Neither calculated nor measured, every value below is a machine-learned model's estimate of what the named method would find. Some random noise has been added.

The estimated HSE06 result for the interstitial trapping energy (energy before capture minus energy after, neutral charge states throughout) of a single Mg4V defect in α-germanium after capturing an extra tantalum atom between lattice sites is about 2.8 eV.
The estimated HSE06 data give the binding energy (positive if they attract) (between neutral defects) for interstitial C neighboring interstitial Li in Si as 0.8 eV.
Method: estimated r2SCAN+rVV10; property: interfacial work of separation (both surfaces relaxed, impurity retained by the one that binds it more strongly); structure: the CuZn(110)/Zr-terminated 211 MAX-type Zr<sub>2</sub>SnC(0001) boundary decorated with 0.44 ML of phosphorus (remark: this method has passed no lab check, and failed one on pairs that react); value: 2.38 J/m².
The entry for amorphous SiO<sub>1.22</sub>N<sub>0.52</sub> on Si(001) with an extra hydrogen atom between lattice sites at the interface (remark: an idealized interface; a learned potential made the glass) records the estimated r²SCAN energy of segregation (dopant at the optimal interface site minus dopant in the semiconductor) as -1.9 eV.
According to estimated r²SCAN, the relaxed adhesion energy (work per area to split the interface, minimized over which surface keeps the impurity) for the RuAl(110)/ζ-Fe2N-type Mo<sub>2</sub>C(111) interface after the addition of 8.2e14 hydrogen atoms per square centimetre (remark: not checked against measurements) equals about 2.4 J/m².
For the Sn-B pair (Sn_{Ge}–B_{Ge}) in zinc-blende GeSi (F-43m, alloy in an ordered configuration), the pair binding energy (neutral defects, isolated defects minus complex) expected from estimated HSE06 is about -0.1 eV.
